Surrogate-model predictions

{"compound": "orthorhombic FeAl3Si2(001) on rhombohedral Ni3Se2(01-12)", "method": "ML-predicted r²SCAN+rVV10", "W_sep [J/m^2]": 2.18}
{"compound": "C49 ZrSi2(010) on hexagonal Cr2AlC(0001)", "method": "ML-predicted r²SCAN+rVV10", "W_sep [J/m^2]": 5.12}
{"compound": "P4/mmm FePt(101) on R-3m KErS2(0001)", "method": "ML-predicted r²SCAN+rVV10", "remark": "this method failed a lab check: work of separation", "W_sep [J/m^2]": 0.41}
{"compound": "trigonal ZrS2(0001) on tetragonal RbN3(100)", "method": "ML-predicted r²SCAN+rVV10", "W_sep [J/m^2]": 0.27}
{"compound": "I4/mmm In(101) on Pnna SnWO4(010)", "method": "ML-predicted r²SCAN+rVV10", "remark": "this method failed a lab check: work of separation", "W_sep [J/m^2]": 0.35}
{"compound": "cubic MnS(100) on orthorhombic antiperovskite Sr3SiO(010)", "method": "ML-predicted r²SCAN+rVV10", "W_sep [J/m^2]": 1.09}
{"compound": "face-centered cubic Ag(110) on hexagonal InGaO3(11-20)", "method": "ML-predicted r²SCAN+rVV10", "remark": "this method failed a lab check: work of separation", "W_sep [J/m^2]": 1.21}
{"compound": "hexagonal Re(0001) on perovskite LaRhO3(110)", "method": "ML-predicted r²SCAN+rVV10", "remark": "this method failed a lab check: work of separation", "W_sep [J/m^2]": 2.93}